Estimates for ideal, clean interfaces

P6/mmm YbSi2(10-11) on Fm-3m Ir(111) by ML-r²SCAN+rVV10 => ideal work of separation (W_sep) 3.77 J/m2
niobium(110)/nickel monosilicide (011) stack by ML-r²SCAN+rVV10 (remark: this method has passed no lab check, and failed one on pairs that react) => separation work 3.83 J/m2